Provenance: each value below was estimated by a machine-learned model emulating the named method, and none was calculated or measured. Some random noise has been added.

The entry for Te at a site normally held by Si at the interface between Zr5Ge3 (Mn5Si3 type) and Si(111) (remark: an idealized interface) records the ML-r2SCAN interfacial dopant segregation energy as -2.09 eV.
The table lists the ML-r2SCAN relaxed interfacial work of separation for Ag(111) bonded to SrO-ended cubic perovskite-type SrTiO3(001) with a sheet density of 7.7e14 O atoms per cm² in between (remark: not checked against measurements) as 0.7 J/m².
The value we adopt for the ML-r2SCAN segregation energy (final minus initial energy as the dopant leaves the semiconductor interior for the best interface site) of the S_i defect at the buried interface of Y3Si5 (AlB2 type with ordered vacancies)-covered SiGe(001) (remark: an idealized interface) is -3.14 eV.
Within ML-HSE06, the total binding energy (fully separated minus clustered, neutral charge states throughout) for a dopant-vacancy complex of composition Te2Zn2V in Si comes to 9.6 eV.
The ML-r2SCAN value of the segregation energy (negative when the best interface site is more stable than a site inside the semiconductor) for the Zn interstitial located at the SiGe(001)/YRh2 boundary (remark: an idealized interface) is -1.80 eV.
The value we adopt for the ML-r2SCAN+rVV10 relaxed interfacial work of separation of Ag(111) on rutile-type RuO2(110) with 1.2e15 O atoms per square centimetre between them (remark: this method has passed no lab check, and failed one on pairs that react) is about 1.9 J/m².
We report the ML-HSE06 pairing energy (isolated neutral defects minus neutral pair, positive if bound) for silicon in which a vacant lattice site has captured the Co_i defect as 3.53 eV.
For interstitial Sc with one vanadium atom in an interstitial position as its nearest neighbour in bixbyite Y2O3, the complex binding energy (sum of the two neutral formation energies minus that of the neutral pair) expected from ML-HSE06 is 0.54 eV.
Note that the ML-HSE06 binding energy (energy released when two neutral defects form a neutral pair) for the 1NN complex of one Cu atom in place of a host Si atom with one Mn atom in an interstitial position in Si (Fd-3m) is about 2.0 eV.
Result for the nearest-neighbour configuration of Sc on a host lattice site and the Sb_Si substitutional defect in silicon, ML-HSE06 level, neutral-pair binding energy: about 2.1 eV.
Going by ML-HSE06, the pair binding energy for P on the As sublattice and a vacancy on the B sublattice on neighbouring sites in zinc-blende BAs (remark: all defects neutral) should be 0.78 eV.
For B substituting for Ge at the Ge(001) face beneath a layer of Ag3Sn (remark: an idealized interface), the segregation energy (final minus initial energy as the dopant leaves the semiconductor interior for the best interface site) at the ML-r2SCAN level of theory is -0.57 eV.
[ML-HSE06] The pair dissociation energy (energy needed to split the neutral pair into isolated neutral defects) for the Mo interstitial adjacent to one Be atom in place of a host C atom in C (Fd-3m) is about 8.0 eV.
The ML-r2SCAN result for the solute segregation energy (energy with the dopant at its preferred interface site less that with it in the semiconductor) of the Sn-on-Ge substitution in the interfacial region of Ru2P (relaxed from COD 9009203)/Ge(111) (remark: an idealized interface) is -0.8 eV.
The ML-r2SCAN number for the segregation energy (final minus initial energy as the dopant leaves the semiconductor interior for the best interface site) of a substitutional P atom sitting between the Ga film and the Si(001) surface (remark: an idealized interface) is about -1.2 eV.
This section concerns an overlayer of Ca(111) on N-ended ε-Fe2N-type Ta2N(11-21) with C at 2.0 atoms per nm² at the buried interface (remark: not checked against measurements), whose relaxed film-substrate work of separation in ML-r2SCAN is 1.4 J/m2.
